Neural-network predictions (not first-principles results):

| Formula | Symmetry | Case | Theory | Result |
|---|---|---|---|---|
| RbPb2Br5 | I4/mcm | (114)-oriented surface | ML-r2SCAN+rVV10 | surface energy 0.27 J/m2 |
| Hf2Zr2CN3 | R-3m | (10-12)-oriented surface | an ML model of the study of adsorption in HSE06+D4 (starting from r2SCAN's structures) | adsorption energy of CO by HSE06+D4 -1.31 eV |